Machine-learning estimates, not calculations

{"formula": "NaH (100)/HgCdO2 (11-1)", "xc": "ML-r2SCAN+rVV10", "W_sep [J m-2]": 0.85}
{"formula": "ZnO (10-10)/tetragonal ZrO2 (101)", "xc": "ML-r2SCAN+rVV10", "W_sep [J m-2]": 1.37}
{"formula": "ErMg (100)/PtTe (0001)", "xc": "ML-r2SCAN+rVV10", "W_sep [J m-2]": 2.68}
{"formula": "FeAl6 (001)/SrTa2O6 (101)", "xc": "ML-r2SCAN+rVV10", "remark": "this method failed a lab check: work of separation", "W_sep [J m-2]": 1.15}
{"formula": "β-W (100)/tetragonal ZrO2 (100)", "xc": "ML-r2SCAN+rVV10", "remark": "this method failed a lab check: work of separation", "W_sep [J m-2]": 2.5}
{"formula": "AuZn (100)/NiSb2 (101)", "xc": "ML-r2SCAN+rVV10", "W_sep [J m-2]": 1.82}
{"formula": "P42/mnm MoO2(100) on P-3m1 HfS2(0001)", "xc": "ML-r2SCAN+rVV10", "remark": "this method failed a lab check: work of separation", "W_sep [J m-2]": 0.21}
{"formula": "CuZn(110) on Hf-ended SrHfO3(010) (orthorhombic perovskite structure)", "xc": "ML-r2SCAN+rVV10", "remark": "this method failed a lab check: a work of adhesion's change between two substrates", "W_sep [J m-2]": 1.13}
{"formula": "MgB2 (0001)/LiZn (111)", "xc": "ML-r2SCAN+rVV10", "W_sep [J m-2]": 3}
{"formula": "Pt2Si (101)/NiSi (001)", "xc": "ML-r2SCAN+rVV10", "W_sep [J m-2]": 2.75}
{"formula": "RhSi (110)/PtO2 (010)", "xc": "ML-r2SCAN+rVV10", "remark": "this method failed a lab check: work of separation", "W_sep [J m-2]": 3.45}
{"formula": "Pd7Se4 (100)/Ca2Ta2O7 (100)", "xc": "ML-r2SCAN+rVV10", "remark": "this method failed a lab check: work of separation", "W_sep [J m-2]": 0.82}
{"formula": "Y2C3 (100)/ZnSnAs2 (100)", "xc": "ML-r2SCAN+rVV10", "remark": "this method failed a lab check: work of separation", "W_sep [J m-2]": 1.75}
{"formula": "I41/amd ZrSiO4(100) on P-3m1 MgAl2C2(0001)", "xc": "ML-r2SCAN+rVV10", "W_sep [J m-2]": 1.3}
{"formula": "P63/mmc CuS(0001) on Fm-3m Rb2PbCl6(111)", "xc": "ML-r2SCAN+rVV10", "remark": "this method failed a lab check: work of separation", "W_sep [J m-2]": 0.86}
{"formula": "Pa (101)/ScNbO4 (110)", "xc": "ML-r2SCAN+rVV10", "remark": "this method failed a lab check: work of separation", "W_sep [J m-2]": 2.69}